Predictions of a model fitted to DFT for materials that may not exist:

Within ML-r²SCAN+rVV10, CaZnF<sub>4</sub> (001) (I4<sub>1</sub>/a) deposited on HoS (100) (Fm-3m) (remark: this method failed a lab check) is found to have a W<sub>sep</sub> of 1.63 J/m².
Within ML-r²SCAN+rVV10, R-3m RbSmO2(10-14) on Pnma Sb2S3(101) (remark: this method failed a lab check) is found to have a W<sub>sep</sub> of 0.53 J/m².